ML estimates for possibly hypothetical materials

## CaFe4In2Al (R-3m)
ML-r2SCAN results
mean sound speed: 2.80 km/s

## La2Cd3NiP4 (lanthanum cadmium nickel phosphide) (Imma, #74)
ML-r2SCAN results
mean sound speed: 2.71 km/s